ML-r2SCAN meta-GGA gives a neutral sulfur-site vacancy (V$_{S}$) in Co1 Hf1 S3 (Pnma) (S-rich growth conditions) an E$_{form}$ of 2.65 eV. ML-r2SCAN meta-GGA gives a neutral Cs vacancy in CsNbO3 (P21/c) (Cs-rich) an E$_{form}$ of 5.22 eV. ML-r²SCAN+rVV10 gives a neutral sulfur-site vacancy (V$_{S}$) in Ba2 La1 S5 Sm1 (Cmc2$_{1}$) (S-rich growth conditions) an E$_{form}$ of 4.37 eV. ML-r2SCAN meta-GGA gives a neutral Te vacancy in SnTe (P42/m) (Te-rich) an E$_{form}$ of 1.80 eV. ML-r2SCAN meta-GGA gives a neutral lithium-site vacancy (V$_{Li}$) in F3 Ge2 Li1 N4 Pr2 (C2/c) (Li-rich growth conditions) an E$_{form}$ of 3.81 eV. ML-r2SCAN meta-GGA predicts that a neutral Bi vacancy in Sn2BiAsPd3Rh3 (Pnma) (Bi-rich) has an E$_{form}$ of 1.70 eV. ML-r2SCAN meta-GGA predicts that a neutral oxygen-site vacancy (V$_{O}$) in Ba1 Ge3 O9 Th1 (R3) (O-rich growth conditions) has an E$_{form}$ of 3.81 eV. ML-r2SCAN meta-GGA predicts that a neutral tin-site vacancy (V$_{Sn}$) in Cr5 Sn4 (P4$_{1}$2$_{1}$2) (Sn-rich growth conditions) has an E$_{form}$ of 1.26 eV. ML-r2SCAN meta-GGA predicts that a neutral In vacancy in GaIn2P3 (Cc) (In-rich) has an E$_{form}$ of 4.46 eV. ML-r2SCAN meta-GGA gives a neutral N vacancy in ZrCr3N4 (R-3m) (N-rich) an E$_{form}$ of 1.90 eV. ML-r²SCAN+rVV10 predicts that a neutral oxygen-site vacancy (V$_{O}$) in C$_{16}$H$_{12}$N$_{2}$OS (P$\bar{1}$) (O-rich growth conditions) has an E$_{form}$ of 2.97 eV. ML-r2SCAN meta-GGA predicts that a neutral Al vacancy in Al2RuO5 (C2/c) (Al-rich) has an E$_{form}$ of 8.39 eV. ML-r2SCAN meta-GGA gives a neutral O vacancy in ZnPbTeO6 (P312) (O-rich) an E$_{form}$ of 1.80 eV. ML-r2SCAN meta-GGA predicts that a neutral nickel-site vacancy (V$_{Ni}$) in Ba2 Ge3 Ni6 (P$\bar{6}$2m) (Ni-rich growth conditions) has an E$_{form}$ of 0.22 eV. ML-r2SCAN meta-GGA predicts that a neutral Ir vacancy in Ca4PtIr (F-43m) (Ir-rich) has an E$_{form}$ of 0.88 eV. ML-r2SCAN meta-GGA gives a neutral tellurium-site vacancy (V$_{Te}$) in Ni4 Pd4 Te1 (I4/mmm) (Te-rich growth conditions) an E$_{form}$ of 2.25 eV. ML-r²SCAN+rVV10 gives a neutral selenium-site vacancy (V$_{Se}$) in K2 Se4 Sn1 U1 (P2/m) (Se-rich growth conditions) an E$_{form}$ of 3.26 eV. ML-r²SCAN+rVV10 gives a neutral selenium-site vacancy (V$_{Se}$) in Pd1 Se2 (Fdd2) (Se-rich growth conditions) an E$_{form}$ of 1.57 eV. ML-r2SCAN meta-GGA gives a neutral Sr vacancy in SrZn2As2 (P1) (Sr-rich) an E$_{form}$ of 3.71 eV. ML-r²SCAN+rVV10 gives a neutral Cu vacancy in CuS (Pmmn) (Cu-rich) an E$_{form}$ of 0.98 eV. ML-r2SCAN meta-GGA predicts that a neutral sulfur-site vacancy (V$_{S}$) in Bi1 Na3 S2 Te1 (P$\bar{1}$) (S-rich growth conditions) has an E$_{form}$ of 2.31 eV. ML-r2SCAN meta-GGA predicts that a neutral iridium-site vacancy (V$_{Ir}$) in Ir1 Si2 (Fm$\bar{3}$m) (Ir-rich growth conditions) has an E$_{form}$ of 3.09 eV. ML-r²SCAN+rVV10 predicts that a neutral Al vacancy in Ba2Al3Pb (Pmm2) (Al-rich) has an E$_{form}$ of 1.16 eV. ML-r2SCAN meta-GGA predicts that a neutral gallium-site vacancy (V$_{Ga}$) in Ga1 Ni1 Pt1 Sc2 (P4/mmm) (Ga-rich growth conditions) has an E$_{form}$ of 1.83 eV.